Q: What does ML-hybrid DFT (HSE06) give for HgGe2Re4Se8 (P-1)?
A: The predicted band gap is 1.29 eV.